Surrogate-model predictions

Calculations on Fd-3m Si(111) on F-43m GaN(100) with ML-predicted r2SCAN+rVV10 yield a work of separation of 4.2 J/m^2. With ML-predicted r2SCAN+rVV10, we obtain for the Im-3m Ta(100)/I4_1md NbAs(103) interface a work of separation of 3.6 J/m^2. With ML-predicted r2SCAN+rVV10, we obtain for the P6_3/mmc NiSb(10-10)/I4_1/a BaWO4(112) interface (remark: this method failed a lab check: work of separation) a work of separation of 0.3 J/m^2. Calculations on the P4/mmm NbIr(100)/Pnma Sr2Ge(010) interface with ML-predicted r2SCAN+rVV10 (remark: this method failed a lab check: work of separation) yield a work of separation of 2.9 J/m^2. With ML-predicted r2SCAN+rVV10, we obtain for the Fd-3m LuRh2(100)/Pm-3m Ni3Si(100) interface a work of separation of 3.9 J/m^2. With ML-predicted r2SCAN+rVV10, we obtain for the I-42d CuGaS2(103)/Cmcm CaSO4(010) interface a work of separation of 0.3 J/m^2. Calculations on Fm-3m HgPo(100) on Fm-3m HoS(100) with ML-predicted r2SCAN+rVV10 yield a work of separation of 1.3 J/m^2. With ML-predicted r2SCAN+rVV10, we obtain for the Fm-3m TaC(100)/Fm-3m BaSe(100) interface (remark: this method failed a lab check: work of separation) a work of separation of 0.7 J/m^2. Calculations on the Pm-3n Nb3Ge(111)/P6_3/mmc Mg(0001) interface with ML-predicted r2SCAN+rVV10 yield a work of separation of 2.1 J/m^2. Calculations on the P4_2/mnm RuO2(100)/Pnma Rb2ZnCl4(010) interface with ML-predicted r2SCAN+rVV10 (remark: this method failed a lab check: work of separation) yield a work of separation of 0.6 J/m^2. Calculations on Ti(0001) in contact with YTaO4(010) (M′-fergusonite type) with ML-predicted r2SCAN+rVV10 (remark: this method failed a lab check: a work of adhesion's change between two substrates) yield a work of separation of 2.2 J/m^2. With ML-predicted r2SCAN+rVV10, we obtain for Fm-3m Cu(100) on Pm-3m ScF3(100) (remark: this method failed a lab check: work of separation) a work of separation of 0.5 J/m^2. With ML-predicted r2SCAN+rVV10, we obtain for Cu3Au(111) in contact with BaF2(110) (fluorite type) (remark: this method failed a lab check: a work of adhesion's change between two substrates) a work of separation of 0.4 J/m^2. With ML-predicted r2SCAN+rVV10, we obtain for Pnma ZrPtGe(001) on Pnma Pt2Ge3(001) a work of separation of 2.5 J/m^2. With ML-predicted r2SCAN+rVV10, we obtain for the Fd-3m LaPt2(100)/Fm-3m PbSe(100) interface (remark: this method failed a lab check: work of separation) a work of separation of 1.4 J/m^2. With ML-predicted r2SCAN+rVV10, we obtain for I4/mmm MoSi2(101) on Cmcm CaSO4(100) (remark: this method failed a lab check: work of separation) a work of separation of 0.4 J/m^2. Calculations on Fddd TiGe2(111) on P63/mcm Sc5Ge3(10-11) with ML-predicted r2SCAN+rVV10 yield a work of separation of 2.5 J/m^2. Calculations on the Pm-3m HoTl(111)/Fd-3m Si(100) interface with ML-predicted r2SCAN+rVV10 (remark: this method failed a lab check: work of separation) yield a work of separation of 2.6 J/m^2. With ML-predicted r2SCAN+rVV10, we obtain for the Fm-3m HfN(100)/C2/m NbTe2(10-1) interface a work of separation of 1 J/m^2. With ML-predicted r2SCAN+rVV10, we obtain for the Im-3m Nb(100)/Fm-3m Rb2SnCl6(100) interface (remark: this method failed a lab check: work of separation) a work of separation of 0.6 J/m^2. Calculations on the P4/mbm Ta3B2(110)/I-4 BAsO4(100) interface with ML-predicted r2SCAN+rVV10 (remark: this method failed a lab check: work of separation) yield a work of separation of 4 J/m^2. With ML-predicted r2SCAN+rVV10, we obtain for the Fm-3m Ag(111)/Cmcm ZrSi2(021) interface a work of separation of 2 J/m^2. Calculations on the P6_3/mmc NiSb(10-10)/Pm-3m VIr3(100) interface with ML-predicted r2SCAN+rVV10 yield a work of separation of 3.2 J/m^2. Calculations on I4/mmm ZrAl3(001) on P43212 Cu2S(101) with ML-predicted r2SCAN+rVV10 (remark: this method failed a lab check: work of separation) yield a work of separation of 1.8 J/m^2.